Estimates, from a fitted model

For each compound: ML-estimated static dielectric constant; ML-estimated coefficient of linear thermal expansion [10⁻⁶/K]; ML-estimated energy gap [electron volts]
B$_{2}$GeO$_{9}$Ti$_{2}$: 12.9 5.0 3.66
CrH$_{4}$O$_{10}$P$_{4}$Rb: 5.2 19.6 3.70
CK$_{2}$S$_{3}$: 7.0 35.2 3.56
O$_{6}$SmSnTa: 21.7 5.3 4.07
Cs3Sr3GeAsO9: 10.5 18.2 4.39
O$_{36}$Sm$_{2}$Sr$_{9}$Ti$_{12}$: 239 10.1 3.32
Ti2KGaO6: 25.1 8.2 3.51
AgF$_{0.5}$Cl$_{0.5}$: 10.8 27.1 2.91
F$_{3}$GaK: 9.7 21.3 5.66
Ca4Er3Zr5Ta3O26: 25.8 8.3 4.41
Gd2ZnO4: 14.4 9.1 4.64
CsMnS$_{4}$: 7.3 23.0 1.97
O$_{6}$PdSr$_{2}$Zr: 22.5 8.7 1.97
ZnCr1.5Bi0.5O4 [Fd-3m]: 17.6 7.3 2.27
Pb$_{0.89}$Cd$_{0.11}$F$_{2}$: 29.6 24.8 5.37
O$_{6}$PtSrTe: 9.1 8.3 2.55